Machine-learning estimates, not calculations

Pd₁₃Te₃(111) [Fd3̄m] with a Cs(111) [Im3̄m] overlayer / ML-r²SCAN+rVV10 / interfacial work of separation 1.5 J m⁻²
Zr(0001) on top of RhSi(001) (FeSi structure) / ML-r²SCAN+rVV10 (remark: this method has passed no lab check, and failed one on pairs that react) / interfacial work of separation 4 J m⁻²
BaCO₃(101) [Pnma] with an Os(101̄0) [P6₃/mmc] overlayer / ML-r²SCAN+rVV10 (remark: this method failed a lab check: work of separation) / interfacial work of separation 0.9 J m⁻²
CuPd(110) on TaN(10−11) (ε-TaN structure) / ML-r²SCAN+rVV10 (remark: this method has passed no lab check, and failed one on pairs that react) / interfacial work of separation 3.2 J m⁻²